Approximate values from a learned model for known or invented materials:

[ML-HSE06 + SOC] Si0.15625Ge0.84375/AlAs on Si0.78125Ge0.21875(001) (remark: this method failed a lab check): conduction-band edge of AlAs above that of Si0.15625Ge0.84375 = -0.20 eV